Predictions of a model fitted to DFT (not first-principles results).

Compound, Theory, Remark, Separation work [J m⁻²]
aluminum(001) in contact with molybdenum monoboride (112), ML-r2SCAN+rVV10, this method failed a lab check, 3.15
indium(101) in contact with lithium chloride (110), ML-r2SCAN+rVV10, this method failed a lab check, 0.30
cobalt(0001) in contact with Zr-terminated calcium zirconate (010), ML-r2SCAN+rVV10, this method failed a lab check, 1.54
Al3Sc(111) on SnO2(101) (rutile structure), ML-r2SCAN+rVV10, this method failed a lab check, 2.95
scandium trialuminide (111) in contact with yttrium phosphate (100), ML-r2SCAN+rVV10, this method failed a lab check, 0.74
cobalt(0001) in contact with Ti-terminated Ti2AlN(0001), ML-r2SCAN+rVV10, this method failed a lab check, 5.30
Pd(111) on SnO2(101) (rutile structure), ML-r2SCAN+rVV10, this method failed a lab check, 1.81
Ir(111) on Ti-ended Ti3AlC2(0001) (312 MAX structure), ML-r2SCAN+rVV10, this method failed a lab check, 6.26
CuAu(101) on C(110) (diamond structure), ML-r2SCAN+rVV10, this method failed a lab check, 2.62
cadmium(0001) in contact with lanthanum scandate (100), ML-r2SCAN+rVV10, this method failed a lab check, 0.70
lithium(110) in contact with baddeleyite-structured zirconia(001), ML-r2SCAN+rVV10, this method failed a lab check, 1.56
V(110) on V-ended VB2(0001) (aluminium diboride structure), ML-r2SCAN+rVV10, this method failed a lab check, 5.68
CuZn(110) in contact with disilicon dinitride oxide (110), ML-r2SCAN+rVV10, this method failed a lab check, 1.58
CuAu(101) in contact with ditungsten boride (101), ML-r2SCAN+rVV10, this method failed a lab check, 3.63
magnesium(0001) in contact with rock salt-structured tantalum nitride (001), ML-r2SCAN+rVV10, this method failed a lab check, 1.56
hafnium(0001) in contact with BaO-terminated barium stannate (001), ML-r2SCAN+rVV10, this method failed a lab check, 1.48
iridium(111) in contact with N-terminated ditantalum nitride (0001), ML-r2SCAN+rVV10, this method failed a lab check, 2.52
bismuth(0001) in contact with lithium chloride (001), ML-r2SCAN+rVV10, this method failed a lab check, 0.20
bismuth(0001) in contact with dimolybdenum carbide (110), ML-r2SCAN+rVV10, this method failed a lab check, 1.99
antimony(0001) in contact with calcium molybdate (112), ML-r2SCAN+rVV10, this method failed a lab check, 0.30
zinc(0001) in contact with yttrium orthoaluminate (001), ML-r2SCAN+rVV10, this method failed a lab check, 0.80
Ir(111) on HfGeO4(001) (scheelite structure), ML-r2SCAN+rVV10, this method failed a lab check, 1.25
platinum(111) in contact with vanadium monoboride (111), ML-r2SCAN+rVV10, this method failed a lab check, 4.81
Ga(010) on La2O3(0001) (A-type sesquioxide structure), ML-r2SCAN+rVV10, this method failed a lab check, 0.87
iridium(001) in contact with dimolybdenum carbide (101), ML-r2SCAN+rVV10, this method failed a lab check, 5.03
Ca(001) on ZrSiO4(100) (zircon structure), ML-r2SCAN+rVV10, this method failed a lab check, 1.12
osmium(0001) in contact with Ti-terminated calcium titanate (010), ML-r2SCAN+rVV10, this method failed a lab check, 1.81
gold(111) in contact with strontium oxide (001), ML-r2SCAN+rVV10, this method failed a lab check, 0.84
Mo(110) on WSi-ended W5Si3(110) (W5Si3 structure), ML-r2SCAN+rVV10, this method failed a lab check, 5.05
CuZn(110) in contact with Al-terminated Ti2AlN(0001), ML-r2SCAN+rVV10, this method failed a lab check, 2.78
cadmium(0001) in contact with lithium niobate (11−20), ML-r2SCAN+rVV10, this method failed a lab check, 0.43
Ag(001) on Ta-ended TaB2(0001) (aluminium diboride structure), ML-r2SCAN+rVV10, this method failed a lab check, 3.24